{"formula": "Cu2PrSrGe2", "sg": "P-3m1", "xc": "ML-r2SCAN meta-GGA", "bulk modulus [GPa]": 70}